C12H16P2O4 (P-1) | ML-r2SCAN+rVV10 | hole effective mass mh*: 6.3 m_e
Co3(CO3)2 (P1) | ML-r2SCAN+U and HSE06 | static relative permittivity: 7.7
amorphous Y-Sr-O (cation ratio Y:Sr = 52:48) | ML-r2SCAN+rVV10 (remark: a learned potential made the glass) | formation energy: -3.41 eV/atom
film of ScCl3(0001) [R-3] on BaAu2P4(001) [Fddd] | ML-r2SCAN+rVV10 with HSE06 band edges | valence band step from the substrate to the film: -3.86 eV
zirconium(IV) sulfide (P-3m1), vanadium at the Zr position | ML-r2SCAN+rVV10 with HSE06 band edges (remark: further charges may be stable) | (+/0) charge transition level above the VBM: 0.42 eV
YIn7Te16O44 (P1) | ML-r2SCANh | E_f: -1.37 eV/atom
amorphous Sb88B12 oxynitride with 39% N | ML-DFT (r2SCAN) (remark: a learned potential made the glass) | static relative permittivity: 23.5
interface of CaSnO3 with Sr0.5Ca0.5Sn0.5Ti0.5O3, strained to SrHf0.25Ti0.75O3 (001) | an ML model of a dielectric-dependent hybrid+SOC (remark: this method failed a lab check) | valence band step from the second layer to the first layer: -0.41 eV
Na5CuTa3Te3O18 (P2/c) | ML-DFT (r2SCAN) | modulus of elasticity in shear: 46.8 GPa
MgGa2Te4 (R-3m) | ML-G0W0 with spin-orbit coupling | predicted energy band gap: 0.88 eV
Li3HfSnN3 (P3m1) | ML-r2SCAN+rVV10 | hole effective mass mh*: 0.62 m_e
monolayer SnSe in contact with NbSe2 | ML-r2SCAN+rVV10 | work per unit area to rigidly separate the interface: 0.44 J/m^2